# Learned estimates of DFT results for known or invented materials (not simulated directly)

- Fr2Rb6Na2Np4Te13 in P-1, diffusion of interstitial Np, ion charge: 2, path: the easiest: ML-r2SCAN on a learned potential's paths activation energy for migration 1.08 eV
- γ-magnesium orthogermanate, Mg diffusion via vacancies, ion charge: 2, path: the easiest: ML-HSE06 on a learned potential's paths activation energy for migration 0.77 eV
- Ba2SnSb2 in P4_32_12, diffusion of interstitial Sb, path: the easiest: ML-r2SCAN+rVV10 on a learned potential's paths activation energy for migration 0.46 eV
- orthorhombic copper zinc silicon selenide, Cu diffusion via vacancies, ion charge: 1, path: the easiest: ML-r2SCAN on a learned potential's paths activation energy for migration 0.84 eV
- WRh7 in P-6m2, Rh diffusion via vacancies, path: the easiest: ML-r2SCAN on a learned potential's paths activation energy for migration 1.77 eV
- Ga7BP8 in F-43m, diffusion of interstitial B, ion charge: 3, path: the easiest: ML-r2SCAN on a learned potential's paths activation energy for migration 1.29 eV
- CaB2C6 in Cmmm, B diffusion via vacancies, path: the easiest: ML-r2SCAN on a learned potential's paths activation energy for migration 1.85 eV
- ordered Mg0.75Hg0.25Te in P-43m, diffusion of interstitial Te, path: the easiest: ML-HSE06 on a learned potential's paths activation energy for migration 0.37 eV